These calculated values have been blurred a little, so none is exact

{"compound": "orthorhombic HfO₂", "space_group": "Pca2₁", "system": "hafnium-site titanium", "method": "approximate DFT-HSE06", "transition level above valence band (0/-1) [eV]": 3.91}